Surrogate-model predictions

Pnma HfSi(110) on I4/mmm Gd2BiO2(001) was studied in ML-predicted r2SCAN+rVV10, where its W_sep equals 2.2 J m-2.